Within ML-r2SCAN with HSE06 band edges, the point defect V_{P} in Na3In4Ga2P7 [P21, #4] (remark: further charges may be stable) is found to have a (1+/0) defect level above the top of the valence band of 0.9 eV.
The point defect Ti_{i} in CaTiO3 (calcium titanate) [Pnma, #62] was studied in ML-r2SCAN with HSE06 band edges (remark: further charges may be stable), where its (1+/0) defect level above the top of the valence band equals 4.0 eV.
The point defect Tm_{Tl} in TlTmS2 [R-3m, #166] was studied in ML-r2SCAN+rVV10 with HSE06 band edges (remark: further charges may be stable; 4f levels left out), where its (1+/0) defect level above the top of the valence band equals 1.8 eV.
Within ML-r2SCAN+rVV10 with HSE06 band edges, P on S's site in Ag2HgGeTe2S2 [C2] (remark: further charges may be stable) is found to have a (1+/0) defect level above the top of the valence band of 0.1 eV.
The point defect Cr_{Na} in Na2S (sodium sulphide) [Fm-3m, #225] was studied in ML-HSE06 (remark: further charges may be stable), where its (1+/0) defect level above the top of the valence band equals 2.5 eV.
V on Y's site in SrY2O4 [Cmcm] was studied in ML-HSE06 (remark: further charges may be stable), where its (1+/0) defect level above the top of the valence band equals 2.5 eV.
Cu on Zn's site in Zn3O(SO4)2 [P21/m] was studied in ML-r2SCAN with HSE06 band edges (remark: further charges may be stable), where its (1+/0) defect level above the top of the valence band equals 0.7 eV.
Within ML-HSE06, the point defect Br_{Se} in Cd3Se2S [Cc, #9] (remark: further charges may be stable) is found to have a (1+/0) defect level above the top of the valence band of 1.7 eV.
Within ML-r2SCAN with HSE06 band edges, the point defect Ti_{Hg} in ordered Hg0.5Zn0.5F2 [I41/a, #88] (remark: further charges may be stable) is found to have a (1+/0) defect level above the top of the valence band of 3.8 eV.
Mg on Cu's site in Cu3PSe3S [Cm] was studied in ML-HSE06 (remark: further charges may be stable), where its (1+/0) defect level above the top of the valence band equals 1.1 eV.
Within ML-HSE06, the point defect Ba_{Hg} in Hg2ZnTe3 [Imm2, #44] (remark: further charges may be stable) is found to have a (1+/0) defect level above the top of the valence band of 0.0 eV.
The point defect P_{i} in Be3P2 (beryllium phosphide) [P42/nmc, #137] was studied in ML-HSE06 (remark: further charges may be stable), where its (1+/0) defect level above the top of the valence band equals 0.7 eV.
The point defect Nb_{Cd} in Cd2OS [Cmc21, #36] was studied in ML-HSE06 (remark: further charges may be stable), where its (1+/0) defect level above the top of the valence band equals 1.4 eV.
Within ML-DD-RSH-CAM, the point defect Te_{Sb} in Sb2TeS2 [P21/c, #14] (remark: further charges may be stable) is found to have a (1+/0) defect level above the top of the valence band of 1.1 eV.
The point defect Cl_{S} in Sr2P2S6 [P21/c, #14] was studied in ML-HSE06 (remark: further charges may be stable), where its (1+/0) defect level above the top of the valence band equals 2.2 eV.
The point defect V_{Pb} in PbTiO4 [I41/a, #88] was studied in ML-HSE06 (remark: further charges may be stable), where its (1+/0) defect level above the top of the valence band equals 1.7 eV.
Within ML-HSE06, the point defect Ti_{Al} in ordered Ga0.25Al0.75N [Pm, #6] (remark: further charges may be stable) is found to have a (1+/0) defect level above the top of the valence band of 3.4 eV.
The point defect Pm_{Ag} in AgAlSe2 (silver aluminium selenide) [I-42d, #122] was studied in ML-r2SCAN with HSE06 band edges (remark: further charges may be stable; 4f levels left out), where its (1+/0) defect level above the top of the valence band equals 2.0 eV.
The point defect Mg_{Rb} in Rb3SbO4 [I-42m, #121] was studied in ML-r2SCAN with HSE06 band edges (remark: further charges may be stable), where its (1+/0) defect level above the top of the valence band equals 3.6 eV.
Within ML-r2SCAN with HSE06 band edges, the point defect Br_{i} in C5H8AgBrN2 [C2/c, #15] (remark: further charges may be stable) is found to have a (1+/0) defect level above the top of the valence band of 1.2 eV.
The point defect Ti_{Al} in BiAl3(ScO3)4 [P-6, #174] was studied in ML-HSE06 (remark: further charges may be stable), where its (1+/0) defect level above the top of the valence band equals 3.2 eV.
The point defect Se_{As} in YSiAs3 [P21/c, #14] was studied in ML-HSE06 (remark: further charges may be stable), where its (1+/0) defect level above the top of the valence band equals 0.9 eV.
The point defect V_{Ge} in Al5GeO2N5 [Pmc21, #26] was studied in ML-PBE0 (remark: further charges may be stable), where its (1+/0) defect level above the top of the valence band equals 1.9 eV.
Within ML-HSE06, the point defect Cl_{S} in Ag2BeGeS4 [I-4, #82] (remark: further charges may be stable) is found to have a (1+/0) defect level above the top of the valence band of 1.7 eV.